{"compound": "AlTiTaN4", "space_group": "C2/m, #12", "method": "ML-r²SCAN", "estimated band gap [eV]": 0.45}
{"compound": "amorphous Ta70Ti22Al8 oxide", "method": "ML-r2SCAN+rVV10", "remark": "a learned potential made the glass", "elastic modulus (E) [GPa]": 96}
{"compound": "HgInGaS4", "space_group": "I-4, #82", "system": "sulfur on the mercury site", "method": "ML-HSE06", "remark": "further charges may be stable", "(0/+) donor level above the valence band [eV]": 0.73}
{"compound": "a-(SiO2)0.621(Nb2O5)0.248(Al2O3)0.131", "method": "ML-r²SCAN", "remark": "a learned potential made the glass", "static relative permittivity": 7.9}
{"compound": "interface between Os(0001) and ZrSiO4(100)", "method": "ML-r2SCAN+rVV10", "remark": "this method failed a lab check", "interfacial cleavage energy [J m-2]": 1.12}
{"compound": "HfSi2 on InAs(001)", "method": "ML-r²SCAN", "energy per unit interface area [J m-2]": 0.08}
{"compound": "a-Al2O3 covered by Ca3Pd", "method": "ML-r²SCAN", "remark": "a learned potential made the glass", "ideal work of separation with unrelaxed surfaces [J m-2]": 2.45}
{"compound": "KAs3O8", "space_group": "P-3, #147", "method": "ML-r²SCAN", "mean κ_lat at 300 K with no phonon–isotope scattering (r2SCAN phonon BTE) [W/(m K)]": 2.71}
{"compound": "Hf4AlZn8Ag2(131) surface", "space_group": "Cmcm, #63", "method": "ML-r²SCAN", "work function Φ [eV]": 4.30}
{"compound": "Li2UW2O10", "space_group": "P-1, #2", "method": "ML-r²SCAN", "elastic shear modulus [GPa]": 30.6}
{"compound": "amorphous SiO2/HfO2 with an oxide layer of Tb, at 10.9×10¹⁴ cations/cm²", "method": "ML-r²SCAN", "remark": "a learned potential made the glass; this method failed a lab check; the HfO2 is largely crystalline", "threshold voltage shift ΔVth [V]": -0.410}
{"compound": "C13H14N2O", "space_group": "P-1, #2", "method": "ML-r2SCAN+rVV10", "elastic shear modulus [GPa]": 5.5}
{"compound": "LaAlO2Cl2", "space_group": "P4mm, #99", "method": "ML-r²SCAN", "ΔEf [eV/atom]": -3.08}
{"compound": "BaFe8P4", "space_group": "I4/m, #87", "method": "ML-r²SCAN", "ΔEf [eV/atom]": -0.41}
{"compound": "hexagonal WB2(0001)/rhombohedral MoS2(0001) stack", "method": "ML-r2SCAN+rVV10 with HSE06 band edges", "remark": "this method failed a lab check", "Schottky barrier Φn [eV]": 0.60}
{"compound": "Mg2TeS", "space_group": "Cm, #8", "method": "ML-r2SCAN+rVV10", "remark": "without LO-TO splitting", "highest optical phonon frequency at Γ [cm-1]": 344}
{"compound": "fcc Co(100) deposited on rhombohedral Ba3Nb2O8(0001)", "method": "ML-r2SCAN+rVV10", "remark": "this method failed a lab check", "work of separation (WoS) [J m-2]": 0.67}
{"compound": "K5AgI4", "space_group": "P4/m, #83", "method": "ML-r2SCAN+rVV10", "ΔEf [eV/atom]": -1.30}
{"compound": "NaZn(SO4)F", "space_group": "C2/c", "method": "ML-r²SCAN", "electronic dielectric constant": 2.52}
{"compound": "a-Ga12Ge5Si4Se79", "method": "ML-r2SCAN+D3", "remark": "a learned potential made the glass", "formation energy per atom (ΔEf) [eV/atom]": -0.20}
{"compound": "ScGa4N5", "space_group": "Pmn21, #31", "system": "at 300 K", "method": "ML-r²SCAN", "κ_lat without phonon-isotope scattering [W/(m K)]": 77}
{"compound": "Cu2GaAlO4", "space_group": "R-3m, #166", "method": "ML-HSE06", "electronic dielectric constant": 4.66}
{"compound": "a-Ga62Se7S31", "method": "ML-r2SCAN+rVV10", "remark": "a learned potential made the glass", "dens. [g/cm3]": 4.41}
{"compound": "Sr2Ag2PN", "space_group": "Pc, #7", "method": "ML-r2SCAN+rVV10", "electron effective mass [m_0]": 0.34}
{"compound": "trigonal PtSe2(0001)/orthorhombic CsPbBr3(010) stack", "method": "ML-r2SCAN+rVV10 with HSE06 band edges", "remark": "this method failed a lab check", "Schottky barrier Φn [eV]": 1.07}
{"compound": "PoW3C3Br3Cl22", "space_group": "P4/nmm, #129", "method": "ML-r²SCAN", "optical dielectric constant calculated with r2SCAN": 3.71}
{"compound": "SnHPO3 (tin(II) phosphite)", "space_group": "Cc, #9", "method": "ML-r2SCAN+rVV10", "electron effective mass [m_0]": 1.27}
{"compound": "Sr2In17", "space_group": "R-3m, #166", "method": "ML-r²SCAN", "bare plasma frequency ωpl [eV]": 4.70}
{"compound": "MoSSe monolayer (Se side down)/MoSi2(110)", "method": "ML-r2SCAN+rVV10", "work of separation without relaxation [J m-2]": 0.77}
{"compound": "Mg2Cd2Te3Se", "space_group": "C2, #5", "system": "magnesium on the cadmium site", "method": "ML-DD-RSH-CAM", "remark": "further charges may be stable", "(-/0) acceptor level above the valence band [eV]": 2.94}
{"compound": "amorphous B73Ir23Si4 oxynitride with 18% N", "method": "ML-r2SCAN with HSE06's shift", "remark": "a learned potential made the glass; this method failed a lab check", "estimated band gap energy by the Tauc method [eV]": 4.15}
{"compound": "Cs3K3CaBr8", "space_group": "R-3m", "method": "ML-r2SCAN+rVV10", "hole effective mass mh* [m_0]": 5.9}